Estimated by a model fitted to DFT

- zinc-blende ZnTe(110)/rhombohedral GeSb2Te4(0001) junction: surrogate r2SCAN+rVV10 work of separation (WoS) 0.2 J m-2
- Pmmn Cu3Al(021) on Fm-3m Ag(110): surrogate r2SCAN+rVV10 work of separation (WoS) 2.7 J m-2
- cubic FeRh(110)/tetragonal Ba2SnO4(001) junction: surrogate r2SCAN+rVV10 (remark: this method failed a lab check: work of separation) work of separation (WoS) 1.2 J m-2
- face-centered cubic Ni(111)/cubic LaSb(100) junction: surrogate r2SCAN+rVV10 work of separation (WoS) 2.4 J m-2
- cubic ThN(111)/orthorhombic Pd7Se4(110) junction: surrogate r2SCAN+rVV10 work of separation (WoS) 3.6 J m-2
- I41/amd ThCl4(001) on F-43m LiAlSi(100): surrogate r2SCAN+rVV10 work of separation (WoS) 0.9 J m-2
- cubic Laves phase ZrW2(110)/tetragonal MoO2(100) junction: surrogate r2SCAN+rVV10 work of separation (WoS) 3.5 J m-2
- Pm-3m Po(100) on I4/mmm TiAl3(001): surrogate r2SCAN+rVV10 work of separation (WoS) 1.9 J m-2
- α-ZnAl2S4(110)/tetragonal CuInSe2(110) junction: surrogate r2SCAN+rVV10 work of separation (WoS) 0.5 J m-2
- P42/mnm V8N(100) on P21/m Pt6Si5(001): surrogate r2SCAN+rVV10 work of separation (WoS) 4.7 J m-2
- I41/amd Sn(110) on Fm-3m Al(111): surrogate r2SCAN+rVV10 work of separation (WoS) 1.3 J m-2
- Ag(001) on LiCl(110) (rock salt structure): surrogate r2SCAN+rVV10 (remark: this method failed a lab check: a work of adhesion's change between two substrates) interfacial cleavage energy 0.5 J m-2
- P63mc ZnS(0001)B on Fm-3m CaF2(111): surrogate r2SCAN+rVV10 work of separation (WoS) 0.4 J m-2
- P4/mmm TiAlN2(001) [rock salt (100)] on Fd-3m TiW(110) [bcc (110)]: surrogate r2SCAN+rVV10 work of separation (WoS) 3.3 J m-2
- P42/mmc PtS(101) on R-3c IrF3(01-12): surrogate r2SCAN+rVV10 work of separation (WoS) 0.7 J m-2
- trigonal Rb2PtC2(10-10)/trigonal La2O3(01-11) junction: surrogate r2SCAN+rVV10 work of separation (WoS) 0.2 J m-2
- orthorhombic V3B4(110)/orthorhombic Pt2Ge3(100) junction: surrogate r2SCAN+rVV10 work of separation (WoS) 3.1 J m-2
- B20 PdGa(110)/tetragonal Sr2ZnN2(110) junction: surrogate r2SCAN+rVV10 (remark: this method failed a lab check: work of separation) work of separation (WoS) 1.6 J m-2
- hexagonal Pm(0001)/trigonal SiO2(10-10) junction: surrogate r2SCAN+rVV10 (remark: this method failed a lab check: work of separation) work of separation (WoS) 3.1 J m-2
- Pt3Sn(111) on top of NiSi(011) (MnP type): surrogate r2SCAN+rVV10 (remark: this method has passed no lab check, and failed one on pairs that react) interfacial cleavage energy 3.2 J m-2
- Im-3m Ta(110) on Pm-3m SrZrO3(110): surrogate r2SCAN+rVV10 (remark: this method failed a lab check: work of separation) work of separation (WoS) 2.3 J m-2
- Fm-3m Cu(110) on Pm-3m SrTl(100): surrogate r2SCAN+rVV10 work of separation (WoS) 2.1 J m-2
- δ-Ni2Si(001)/SiO2(001) (P4_12_12) junction: surrogate r2SCAN+rVV10 (remark: this method failed a lab check: work of separation) work of separation (WoS) 2 J m-2
- rock-salt InTe(100)/orthorhombic LaYO3(100) junction: surrogate r2SCAN+rVV10 (remark: this method failed a lab check: work of separation) work of separation (WoS) 0.7 J m-2